These calculated values have been blurred a little, so none is exact.

Approximate HSE06 | C on O's site next to Ca on Hf's site in monoclinic HfO2 (P21/c) | pairing energy for C_{O}²⁻ + Ca_{Hf}²⁻ -> (C_{O}-Ca_{Hf})⁴⁻ (positive if bound) | -1.46 eV
System: a vacancy–O defect pair (V_{Si}–O_{i}) in zinc-blende Si0.5Ge0.5 (modeled as an ordered alloy) (remark: v_Si–O_i(0) can rearrange into a lower defect); functional: approximate r²SCAN; pairing energy for V_{Si}⁰ + O_{i}⁰ -> (V_{Si}-O_{i})⁰ (positive if bound): 1.11 eV.
For β-(Al0.375Ga0.625)2O3/β-Al1.25In0.25Ga0.5O3, pseudomorphic on β-Al0.75Ga1.25O3(010) (remark: this method failed a lab check: barrier for holes), the valence band discontinuity ΔE_v (positive if higher in β-Al0.75Ga1.25O3) expected from approximate dielectric-dependent hybrid with spin–orbit coupling is 0.10 eV.
We report the approximate r2SCAN+rVV10 ideal work of separation for Si3N4(10−10) (β-silicon nitride type) with a Rh(111) overlayer (remark: this method failed its lab check) as about 3.0 J/m2.
The approximate r²SCAN prediction for the migration barrier ΔE_m in all three dimensions (upper limit) of B_{i} diffusion in ordered ferroelectric Hf0.5Zr0.5O2 (q=-1) is 3.22 eV.
Note that the approximate r²SCAN migration barrier ΔE_m in all three dimensions (upper limit) for Sn_{i} diffusion in rutile germanium oxide (q=+2) (remark: r2SCAN's barrier changed by -0.31 eV from the smaller supercell to the larger, so it may not be converged in the cell's size; In r2SCAN, at the highest saddle, a mostly filled level lies 0.25 eV above the host's conduction edge, so with that method's gap the defect may not hold this charge there) is 3.22 eV.
Based on approximate r²SCAN, the segregation energy from bulk Si for B in place of Si at the interface of GaP on Si(001) (0.84×10¹⁴ per cm²) is estimated at -0.27 eV.
